ML-r2SCAN predicts that tetragonal Er8Co3Si6NiAs2 [I4/mmm] has a formation energy per atom of -1.0 eV atom⁻¹.
ML-r2SCAN+rVV10 predicts that monoclinic HfSe3(001) on top of orthorhombic Cu2CdSiSe4(110) (remark: this method failed a lab check) has a W_sep of 0.3 J/m2.
ML-r2SCAN gives the (11-1) surface of AsSbO4 [C2/c] (from the bulk band edges) an E_vac − E_VBM of 6.4 eV.
ML-r2SCAN predicts that Ni3Ge on diamond(111) has a specific interface energy γi of 3.4 J/m2.